Crystal, Symmetry, Method, Static dielectric constant
H7C5N7O2, P2_1, ML-PBEsol, 4.37
AlBF6, P-1, ML-r2SCAN+U and HSE06, 4.12
C8H9BrN2O, P2_1, ML-r2SCAN, 4.07
BaLaAuSe2S, Cmcm, ML-r2SCAN and r2SCAN+rVV10, 16.2
aluminum tantalate (AlTaO4), P2/c, ML-r2SCAN, 18.6
Cu2SO4, C2/c, ML-HSE06, 6.15
YRhSeS3, Pnma, ML-r2SCAN, 19.2
AuVSe2, P63/mmc, ML-r2SCAN+U and HSE06, 12.7